TlGaAs2S6 (Immm) was studied in ML-HSE06, where its predicted bandgap equals 2.35 eV.